Surrogate-model predictions

Within ML-estimated r2SCAN+rVV10, a film of SiO2(100) (I-42d) on orthorhombic CdP2(100) is found to have a work of separation of 1.27 J/m².
Within ML-estimated r2SCAN+rVV10, a film of tetragonal Pt2Si(112) on orthorhombic OsSb2(110) (remark: this method failed a lab check: work of separation) is found to have a work of separation of 1.69 J/m².
Within ML-estimated r2SCAN+rVV10, a film of cubic Mo(100) on cubic ScPdSb(100) (remark: this method failed a lab check: work of separation) is found to have a work of separation of 3.61 J/m².
Within ML-estimated r2SCAN+rVV10, a film of cubic Nb(110) on cubic ScN(100) (remark: this method failed a lab check: work of separation) is found to have a work of separation of 2.11 J/m².
a K(110) coating on Pt-terminated PtCoO2(0001) (delafossite type) was studied in ML-estimated r2SCAN+rVV10 (remark: this method has passed no lab check, and failed one on pairs that react), where its work of separation equals 1.79 J/m².
Within ML-estimated r2SCAN+rVV10, a Ce(111) coating on V-terminated VB2(0001) (aluminium diboride type) (remark: this method has passed no lab check, and failed one on pairs that react) is found to have a work of separation of 3.35 J/m².
Within ML-estimated r2SCAN+rVV10, a film of monoclinic HfO2(10-1) on trigonal HfSe2(0001) is found to have a work of separation of 0.37 J/m².
a film of trigonal TiSe2(0001) on hexagonal TaGe2(0001) was studied in ML-estimated r2SCAN+rVV10, where its work of separation equals 1.01 J/m².